Surrogate-model predictions

When the F$_{\mathrm{Si}}$-S$_{\mathrm{C}}$ complex in 4H-silicon carbide is calculated with surrogate hybrid DFT (HSE06), the binding energy (positive if they attract) (between neutral defects) is 4.53 eV.
When the F$_{\mathrm{S}}$-Ni$_{\mathrm{i}}$ complex in 2H-molybdenum disulphide is calculated with ML-estimated hybrid DFT (HSE06), the binding energy (positive if they attract) (F_S(0) + Ni_i(+1) → F_S–Ni_i(+1)) is 0.35 eV.
When V$_{\mathrm{O}}$-mediated P$_{\mathrm{O}}$ diffusion in hexagonal lanthana (singly negative) is calculated with ML-predicted DFT (r2SCAN), the migration barrier is 2.74 eV.
We ran estimated hybrid DFT (HSE06) on the Ge$_{\mathrm{Zr}}$-Si$_{\mathrm{Zr}}$ complex in monoclinic zirconium dioxide (P2$_{1}$/c, monoclinic) and found that its binding energy (positive if they attract) (Ge_Zr(0) + Si_Zr(+1) → Ge_Zr–Si_Zr(+1)) is 0.66 eV.
We ran surrogate hybrid DFT (HSE06) on the Al$_{\mathrm{W}}$-F$_{\mathrm{i}}$ complex in 2H-tungsten disulphide (P6$_{3}$/mmc, hexagonal) (remark: shallow levels aren't counted) and found that its transition level above valence band (-2/-3) is 1.08 eV.
When the Li$_{\mathrm{Be}}$-Na$_{\mathrm{Be}}$ complex in bromellite (beryllia) is calculated with ML-hybrid DFT (HSE06), the binding energy (positive if they attract) (Li_Be(0) + Na_Be(+1) → Li_Be–Na_Be(+1)) is 0.81 eV.
We ran ML-predicted hybrid DFT (HSE06) on the C$_{\mathrm{Ga}}$-Li$_{\mathrm{i}}$ complex in hexagonal gallium(III) nitride and found that its binding energy (positive if they attract) (C_Ga(+1) + Li_i(+1) → C_Ga–Li_i(+2)) is 0.32 eV.
When Sn on Al's site next to interstitial Ni in wurtzite AlN (P63mc) is calculated with surrogate hybrid DFT (HSE06), the binding energy (positive if they attract) (Fermi level at mid-gap) is 0.28 eV.
When the Pt$_{\mathrm{Si}}$-Cl$_{\mathrm{i}}$ complex in diamond cubic silicon (Fd$\bar{3}$m, cubic) is calculated with ML-predicted hybrid DFT (HSE06), the binding energy (positive if they attract) (Pt_Si(-1) + Cl_i(0) → Pt_Si–Cl_i(-1)) is 1.37 eV.
When the La$_{\mathrm{Ga}}$-Ta$_{\mathrm{Ga}}$ complex in zincblende gallium(III) arsenide is calculated with ML-hybrid DFT (HSE06) (remark: shallow levels aren't counted), the transition level below conduction band (+1/0) is 0.41 eV.
We ran ML-predicted DFT (r2SCAN) on Y diffusing interstitially in rutile germania (triply positive) and found that its migration barrier is 1.02 eV.
When the Re$_{\mathrm{B}}$-Cu$_{\mathrm{i}}$ complex in hexagonal boron nitride is calculated with ML-estimated hybrid DFT (HSE06) (remark: shallow levels aren't counted), the transition level below conduction band (+3/+2) is 4.57 eV.
When the Sc$_{\mathrm{Zn}}$-Ti$_{\mathrm{Zn}}$ complex in IGZO (P2/m, monoclinic) (an ordered alloy) is calculated with surrogate hybrid DFT (HSE06), the binding energy (positive if they attract) (Fermi level at the conduction band's bottom) is -0.5 eV.
When Sn on Hf's site next to Sn on Hf's site in HfO2 (Pca21) is calculated with surrogate hybrid DFT (HSE06), the binding energy (positive if they attract) (Sn_Hf(0) + Sn_Hf(+1) → Sn_Hf–Sn_Hf(+1)) is 0.14 eV.
When the Fe$_{\mathrm{Si}}$-Na$_{\mathrm{i}}$ complex in low quartz (silicon dioxide) is calculated with estimated hybrid DFT (HSE06), the binding energy (positive if they attract) (between neutral defects) is 6.43 eV.
We ran ML-predicted DFT (r2SCAN) on V$_{\mathrm{In}}$-mediated Li$_{\mathrm{In}}$ diffusion in bixbyite indium(III) oxide (net charge -5) and found that its migration barrier is 1.62 eV.
We ran ML-hybrid DFT (HSE06) on the Ga$_{\mathrm{Al}}$-Sr$_{\mathrm{Al}}$ complex in θ-aluminum oxide and found that its binding energy (positive if they attract) (between neutral defects) is 0.06 eV.
We ran ML-hybrid DFT (HSE06) on the Cl$_{\mathrm{F}}$-Mn$_{\mathrm{i}}$ complex in alpha-calcium fluoride (remark: shallow levels aren't counted) and found that its transition level above valence band (+2/+1) is 4.4 eV.
We ran ML-hybrid DFT (HSE06) on the Ge$_{\mathrm{Zn}}$-Se$_{\mathrm{O}}$ complex in wurtzite zinc(II) oxide (P6$_{3}$mc, hexagonal) and found that its binding energy (positive if they attract) (Ge_Zn(+1) + Se_O(0) → Ge_Zn–Se_O(+1)) is 0.12 eV.
We ran ML-estimated DFT (r2SCAN) on Cu diffusing interstitially in ordered zincblende SiGe (singly negative) and found that its migration barrier is 0.58 eV.